Surrogate-model predictions

4H-silicon carbide, Cu–Cl defect pair (Cuᵢ–Cl(C)) by ML-HSE (remark: shallow levels aren't counted) → transition level above valence band (+2/+1) 2.21 eV
quartz (silicon dioxide) (space group P3₂21, #154), Ba–As defect pair (Ba(Si)–As(Si)) by surrogate HSE → binding energy (positive if they attract) (As_Si(+1) + Ba_Si(+1) → As_Si–Ba_Si(+2)) 0.41 eV